Predictions of a model fitted to DFT

With ML-HSE06, we obtain for Ce2SrAsN5 (I4/mcm) an estimated band gap of 1.81 eV. With ML-HSE06, we obtain for Sn2Li2O3 (C2/m) an estimated band gap of 1.64 eV. With ML-HSE06, we obtain for AuBiO2 (Cmcm) an estimated band gap of 1.54 eV. Calculations on K4Cu3H2Sb4O16 (P21/c) with ML-HSE06 yield an estimated band gap of 3.45 eV. With an ML model of an optimally tuned hybrid with spin-orbit coupling, we obtain for PtGeO4 (I41md) an estimated band gap of 2.82 eV. With ML-HSE06, we obtain for RaEuHfZrO6 (R3m) an estimated band gap of 2.43 eV. With ML-HSE06, we obtain for VLiF6 (C2/m) an estimated band gap of 4.93 eV. With ML-HSE06, we obtain for Hg2FeAl16Y2B34 (Pbam) an estimated band gap of 0.00 eV. Calculations on BiCrBPTe6 (R-3) with ML-HSE06 yield an estimated band gap of 0.91 eV. With ML-HSE06, we obtain for Rb3NaSrCl6 (R-3c) an estimated band gap of 6.46 eV. Calculations on Zn2CaP6H12O12 (Pmma) with ML-HSE06 yield an estimated band gap of 6.41 eV. Calculations on Ga3In2YO9 (P63cm) with ML-HSE06 yield an estimated band gap of 3.70 eV. With ML-HSE06, we obtain for AuNaS4O14 (P21/c) an estimated band gap of 3.56 eV. With ML-HSE06, we obtain for MnSrSbF (P4/nmm) an estimated band gap of 1.48 eV. With ML-HSE06, we obtain for Ta3Zn4Sr8SbO20F4 (P-1) an estimated band gap of 4.93 eV. Calculations on K3Gd4Zr4Ta3O23 (P4mm) with ML-DD-RSH-CAM with spin-orbit coupling yield an estimated band gap of 5.46 eV. Calculations on NiCrSc2Se4S2 (P63/mmc) with ML-HSE06 yield an estimated band gap of 0.00 eV. Calculations on SrCo3O13P3 (P21/m) with ML-HSE06 yield an estimated band gap of 2.41 eV. With ML-HSE06, we obtain for V3RhTe8 (C2/m) an estimated band gap of 0.00 eV. Calculations on Al4Ge3N8 (P3m1) with ML-HSE06 yield an estimated band gap of 2.46 eV. With ML-HSE06, we obtain for MgCa2BaS4 (Cmcm) an estimated band gap of 3.25 eV. Calculations on GaZn15Mg15NaO32 (P1) with ML-HSEsol yield an estimated band gap of 3.76 eV. Calculations on Rb2AcF5 (Cmcm) with ML-DD-RSH-CAM with spin-orbit coupling yield an estimated band gap of 10.89 eV. With ML-HSE06, we obtain for Cu2CdNa2S6 (P-1) an estimated band gap of 1.22 eV.